Learned estimates of DFT results for materials that may not exist.

ML-r²SCAN shifted to the HSE06 gap+SOC predicts that PbGa12O19 (space group P63/mmc, No. 194) has an Abbe value of 32.